Estimates for ideal, clean interfaces

cubic NdS(100) deposited on hexagonal Zr$_5$Ge$_3$(10-10) | surrogate r²SCAN+rVV10 | work of separation 2.03 J/m²
cubic Cu$_3$VSe$_4$(100) deposited on cubic PbTiO$_3$(100) | surrogate r²SCAN+rVV10 | work of separation 0.97 J/m²
orthorhombic MoP$_2$(010) deposited on orthorhombic Ag$_3$Sn(100) | surrogate r²SCAN+rVV10 | work of separation 1.47 J/m²
Fm-3m TaN(100) on Fm-3m Ir(110) | surrogate r²SCAN+rVV10 | work of separation 4.52 J/m²
CuPd(110)/Sc-terminated ScB$_2$(11−21) | surrogate r²SCAN+rVV10 (remark: this method has passed no lab check, and failed one on pairs that react) | work of separation 2.93 J/m²
hexagonal Nb$_2$AlC(0001) deposited on tetragonal Mo$_2$B(211) | surrogate r²SCAN+rVV10 | work of separation 5.53 J/m²
cubic CoGa(110) deposited on trigonal ZrTe$_2$(0001) | surrogate r²SCAN+rVV10 | work of separation 0.64 J/m²
cubic MgPd(111) deposited on hexagonal MgB$_2$(10-11) | surrogate r²SCAN+rVV10 | work of separation 2.5 J/m²
trigonal SnS$_2$(0001) deposited on monoclinic Ca$_3$WO$_6$(010) | surrogate r²SCAN+rVV10 | work of separation 0.4 J/m²
hexagonal WC(10-10) deposited on monoclinic ZrS$_3$(001) | surrogate r²SCAN+rVV10 (remark: this method failed a lab check: work of separation) | work of separation 0.41 J/m²
P63/mmc Ta2GaC(0001) on P63/mmc Ru(0001) | surrogate r²SCAN+rVV10 | work of separation 6.02 J/m²
P-6m2 TaN(10-11) on I4/mcm CsN3(110) | surrogate r²SCAN+rVV10 (remark: this method failed a lab check: work of separation) | work of separation 0.93 J/m²
monoclinic ZrTe$_3$(001) deposited on cubic ScRh$_3$(100) | surrogate r²SCAN+rVV10 | work of separation 2.17 J/m²
Fe(110) on V-ended V2AlC(0001) (211 MAX structure) | surrogate r²SCAN+rVV10 (remark: this method has passed no lab check, and failed one on pairs that react) | work of separation 5.37 J/m²
cubic Mo(100) deposited on tetragonal HfO$_2$(100) | surrogate r²SCAN+rVV10 (remark: this method failed a lab check: work of separation) | work of separation 2.03 J/m²
rhombohedral Pd$_{20}$Te$_7$(11-20) deposited on cubic Al(100) | surrogate r²SCAN+rVV10 | work of separation 3.16 J/m²
cubic NiSi$_2$(110) deposited on tetragonal BaSrTi$_2$O$_6$(100) [perovskite (110)] | surrogate r²SCAN+rVV10 (remark: this method failed a lab check: work of separation) | work of separation 1.83 J/m²
GaSe(0001) [P-6m2] deposited on cubic AgCl(100) | surrogate r²SCAN+rVV10 | work of separation 0.35 J/m²
cubic PrHg(100) deposited on tetragonal Nb$_3$Si$_2$(100) | surrogate r²SCAN+rVV10 | work of separation 2.97 J/m²
orthorhombic Pd$_3$S(001) deposited on tetragonal CoSn$_2$(110) | surrogate r²SCAN+rVV10 | work of separation 2.47 J/m²
Ta(110) on SiO2(110) (rutile structure) | surrogate r²SCAN+rVV10 (remark: this method failed a lab check: a work of adhesion's change between two substrates) | work of separation 1.72 J/m²
hexagonal Nd(0001) deposited on cubic K(111) | surrogate r²SCAN+rVV10 | work of separation 0.55 J/m²
hexagonal Ti(0001) deposited on tetragonal SnO$_2$(101) | surrogate r²SCAN+rVV10 (remark: this method failed a lab check: work of separation) | work of separation 6.41 J/m²
Pm-3m BaNbO3(100) on P4/nmm ZrS(001) | surrogate r²SCAN+rVV10 | work of separation 0.99 J/m²